## a-AlSiOxNy (Al:Si = 68:32, O:N = 65:35)
ML-r2SCAN meta-GGA results
remark: a learned potential made the glass
energy of formation (E_form): -2.33 eV/atom

## amorphous As49Ge19Se21Te11
ML-r²SCAN+D3 results
remark: a learned potential made the glass
energy of formation (E_form): 0.04 eV/atom

## amorphous Al35Ta34Si31 oxynitride with 37% N
ML-r2SCAN meta-GGA results
remark: a learned potential made the glass
energy of formation (E_form): -2.21 eV/atom

## a-Y0.51Ge0.31Al0.18O1.655
ML-r2SCAN meta-GGA results
remark: a learned potential made the glass
energy of formation (E_form): -3.12 eV/atom

## amorphous Al49Y29Si20Ti2 oxide
ML-r2SCAN meta-GGA results
remark: a learned potential made the glass
energy of formation (E_form): -3.31 eV/atom

## a-Si0.68Sr0.13Ti0.12Mg0.07O1.8
ML-r2SCAN meta-GGA results
remark: a learned potential made the glass
energy of formation (E_form): -3.01 eV/atom

## a-As22Sb12Se39Te27
ML-r²SCAN+D3 results
remark: a learned potential made the glass
energy of formation (E_form): 0.00 eV/atom

## amorphous Si51Y38Al11 oxide
ML-r2SCAN meta-GGA results
remark: a learned potential made the glass
energy of formation (E_form): -3.28 eV/atom

## amorphous As33K15Ga7S45
ML-r²SCAN+D3 results
remark: a learned potential made the glass
energy of formation (E_form): -0.44 eV/atom

## amorphous Al73Si23Y4 oxynitride with 30% N
ML-r2SCAN meta-GGA results
remark: a learned potential made the glass
energy of formation (E_form): -2.48 eV/atom

## a-SiYSrOxNy (Si:Y:Sr = 47:46:7, O:N = 86:14)
ML-r2SCAN meta-GGA results
remark: a learned potential made the glass
energy of formation (E_form): -3.10 eV/atom

## a-Ge23Se11Te66
ML-r²SCAN+D3 results
remark: a learned potential made the glass
energy of formation (E_form): 0.04 eV/atom

## a-Ge0.75Al0.25O1.875
ML-r2SCAN meta-GGA results
remark: a learned potential made the glass
energy of formation (E_form): -2.33 eV/atom

## amorphous Ge39Sb20S41
ML-r²SCAN+D3 results
remark: a learned potential made the glass
energy of formation (E_form): -0.09 eV/atom

## a-Sb13Te87
ML-r²SCAN+D3 results
remark: a learned potential made the glass
energy of formation (E_form): 0.08 eV/atom

## a-SiSrOxNy (Si:Sr = 92:8, O:N = 73:27)
ML-r2SCAN meta-GGA results
remark: a learned potential made the glass
energy of formation (E_form): -2.36 eV/atom

## a-Si0.39Al0.21Y0.21Ta0.19O1.885
ML-r2SCAN meta-GGA results
remark: a learned potential made the glass
energy of formation (E_form): -3.15 eV/atom

## a-Ga7Ge26Si9Te58
ML-r²SCAN+D3 results
remark: a learned potential made the glass
energy of formation (E_form): 0.00 eV/atom

## a-Ga7Sb5Se69Te19
ML-r²SCAN+D3 results
remark: a learned potential made the glass
energy of formation (E_form): -0.04 eV/atom

## amorphous Ge21Si16Se63
ML-r²SCAN+D3 results
remark: a learned potential made the glass
energy of formation (E_form): -0.28 eV/atom

## a-As31Sb36Se14Te19
ML-r²SCAN+D3 results
remark: a learned potential made the glass
energy of formation (E_form): 0.02 eV/atom

## a-Si0.75Al0.25O1.875
ML-r2SCAN meta-GGA results
remark: a learned potential made the glass
energy of formation (E_form): -2.94 eV/atom

## a-Al0.8La0.2O1.5
ML-r2SCAN meta-GGA results
remark: a learned potential made the glass
energy of formation (E_form): -3.26 eV/atom

## amorphous As31Si5Te64
ML-r²SCAN+D3 results
remark: a learned potential made the glass
energy of formation (E_form): 0.11 eV/atom

## a-SiSrTaOxNy (Si:Sr:Ta = 56:30:14, O:N = 82:18)
ML-r2SCAN meta-GGA results
remark: a learned potential made the glass
energy of formation (E_form): -2.69 eV/atom

## a-Ga64Ge8Se20Te8
ML-r²SCAN+D3 results
remark: a learned potential made the glass
energy of formation (E_form): -0.33 eV/atom

## a-Sc0.59Ga0.41O1.5
ML-r2SCAN meta-GGA results
remark: a learned potential made the glass
energy of formation (E_form): -2.98 eV/atom

## a-Al0.53Ta0.43Ti0.04O1.95
ML-r2SCAN meta-GGA results
remark: a learned potential made the glass
energy of formation (E_form): -3.02 eV/atom

## amorphous Al58Y21As16Ta5 oxynitride with 37% N
ML-r2SCAN meta-GGA results
remark: a learned potential made the glass
energy of formation (E_form): -2.38 eV/atom

## amorphous Ti39Sb31Ta30 oxynitride with 40% N
ML-r2SCAN meta-GGA results
remark: a learned potential made the glass
energy of formation (E_form): -1.80 eV/atom

## a-Y0.6Si0.28Al0.12O1.64
ML-r2SCAN meta-GGA results
remark: a learned potential made the glass
energy of formation (E_form): -3.47 eV/atom

## amorphous Ge54Al46 oxide
ML-r2SCAN meta-GGA results
remark: a learned potential made the glass
energy of formation (E_form): -2.53 eV/atom